Estimates, from a fitted model

# ML-estimated transverse speed of sound [km/s]; ML-estimated point of fusion [K]; ML-estimated volume per atom [Å³]; ML-estimated heat of formation [eV/atom]; ML-estimated Debye temperature θ_D [kelvin]
Sr3Fe2Si3O12 4.1 1758 12.06 -2.97 600
K7Co2F11 2.4 996 16.64 -2.80 330
Li3Ca3AlP4 4.0 1582 20.0 -1.10 450
Ca2.99Mg0.01Fe1.9Al0.1Si3O12 4.8 1806 10.94 -3.00 730
Y6FeSn2 2.5 1613 27.2 -0.54 260
ZrWFe (P63/mmc) 2.5 2052 16.26 -0.16 320
Na2LiTl4I7 1.1 652 36.8 -0.95 110
Cs2RuCl6 (C2/m) 1.3 752 29.6 -1.54 130